# Properties predicted by machine learning for known or invented materials

Calculations on Ba7LaTa4P4O24 (space group I-42m, no. 121) with ML-HSE06 yield an estimated bandgap of 0.18 eV.

Calculations on Zr vacancy in ZrTiO4 (space group I41/a) (in the growth that favours it most) with ML-r2SCAN with HSE06 band edges (remark: further charges may be stable) yield an E_form (EF at midgap) of 3.16 eV.

With ML-r²SCAN, we obtain for Zr8CoNi2 (space group I4/mmm) an average linear thermal expansion coefficient at room temperature of 8.3 ×10⁻⁶ K⁻¹.

With ML-r2SCAN+rVV10, we obtain for a film of CuPd(110) on La-terminated X1 oxyorthosilicate-type La2SiO5(010) (remark: this method failed a lab check) a work of separation W_sep of 1.04 J/m^2.

Calculations on La3AlRuSe7 (space group P63, no. 173) with ML-HSE06 yield an estimated bandgap of 1.94 eV.

Calculations on the interface of Ba0.5Ca0.5Hf0.25Ti0.75O3 with PbTi0.25Hf0.75O3, pseudomorphic on KNbO3(001) with an ML model of a dielectric-dependent hybrid+SOC (remark: this method failed a lab check) yield a conduction band lineup (second layer measured from the first layer) of 0.43 eV.

With ML-r²SCAN, we obtain for the (110) surface of CaY2HfSe6 (space group C2) (from the bulk band edges) an ionisation energy of 5.71 eV.

With ML-r2SCAN with HSE06 band edges, we obtain for a film of TiN on Si(110), with segregated Y (remark: this method failed a lab check) an n-type SBH of 0.37 eV.